Estimates for ideal, clean interfaces

C2/m Ni3Sn4(100)/Fm-3m LiBr(110) interface by ML-estimated r²SCAN+rVV10 (remark: this method failed a lab check: work of separation) -> separation work 0.98 J/m²
Imm2 Cu2SnTe3(101)/Fm-3m Ag(111) interface by ML-estimated r²SCAN+rVV10 -> separation work 1.09 J/m²
I-4 Ni3P(110)/I-42m Cu2CdSiTe4(001) interface by ML-estimated r²SCAN+rVV10 (remark: this method failed a lab check: work of separation) -> separation work 1.1 J/m²
Im-3m Fe(110) on Fm-3m Rb2SnCl6(110) by ML-estimated r²SCAN+rVV10 (remark: this method failed a lab check: work of separation) -> separation work 0.97 J/m²
F-43m CuI(100)/R-3 Ba2BiSbO6(01-12) interface by ML-estimated r²SCAN+rVV10 -> separation work 0.77 J/m²
P2_1/c Co2Al9(001)/Immm RbO(001) interface by ML-estimated r²SCAN+rVV10 (remark: this method failed a lab check: work of separation) -> separation work 0.3 J/m²
P-3m1 TiTe2(0001)/I4/m Hf5Te4(110) interface by ML-estimated r²SCAN+rVV10 -> separation work 0.67 J/m²
Pm-3n Mo3Ga(111) on Im-3m Na(111) by ML-estimated r²SCAN+rVV10 -> separation work 1.48 J/m²
Cmcm YGe(001)/Im-3m K(100) interface by ML-estimated r²SCAN+rVV10 -> separation work 0.62 J/m²
I-43d Cu15Si4(100)/P4_2/mnm MgSb2O6(100) interface by ML-estimated r²SCAN+rVV10 (remark: this method failed a lab check: work of separation) -> separation work 1.88 J/m²
Pm-3m MgAg(111)/Im-3m Mo(111) interface by ML-estimated r²SCAN+rVV10 -> separation work 3.69 J/m²
C2/m Ni3Sn4(20-1)/I4/mmm ZrH2(101) interface by ML-estimated r²SCAN+rVV10 -> separation work 1.93 J/m²
Fm-3m CsF(100) on I41/amd BaCu2O2(001) by ML-estimated r²SCAN+rVV10 -> separation work 0.75 J/m²
Cmcm AgCuS(001)/F-43m ZnSe(111)B interface by ML-estimated r²SCAN+rVV10 -> separation work 1.45 J/m²
Fddd TiSi2(001)/P6_3/mmc AuSn(10-11) interface by ML-estimated r²SCAN+rVV10 -> separation work 2.14 J/m²
F-43m BN(110) on P4/mmm K2PdCl4(201) by ML-estimated r²SCAN+rVV10 -> separation work 0.36 J/m²